Estimates for ideal, clean interfaces

According to ML-r2SCAN+rVV10, Pb(001)/HfC(110) (remark: this method has passed no lab check, and failed one on pairs that react) has a W_sep of 2.2 J/m2.

According to ML-r2SCAN+rVV10, a Pd₃Sn(100) [Pm-3m]/SrTl(100) [Pm-3m] stack has a W_sep of 3 J/m2.

According to ML-r2SCAN+rVV10, a MnIr(112) [P4/mmm]/LiCl(100) [Fm-3m] stack (remark: this method failed a lab check: work of separation) has a W_sep of 0.6 J/m2.

At the ML-r2SCAN+rVV10 level, P21/m PbTi3O7(100) on I-42m Cu2CdSnS4(001) shows a W_sep of 0.4 J/m2.

According to ML-r2SCAN+rVV10, a Hf₂Si(001) [I4/mcm]/VIr₃(111) [Pm-3m] stack has a W_sep of 5.2 J/m2.

According to ML-r2SCAN+rVV10, a Ta₂Te₃(20-1) [C2/m]/TaSi₂(10-11) [P6₄22] stack has a W_sep of 0.8 J/m2.

At the ML-r2SCAN+rVV10 level, a SrNbO₃(100) [Pnma]/La₂TiO₅(001) [Pnma] stack (remark: this method failed a lab check: work of separation) shows a W_sep of 1.9 J/m2.

According to ML-r2SCAN+rVV10, a Mo₅Si₃(101) [I4/mcm]/GdScO₃(110) [Pnma] stack (remark: this method failed a lab check: work of separation) has a W_sep of 2 J/m2.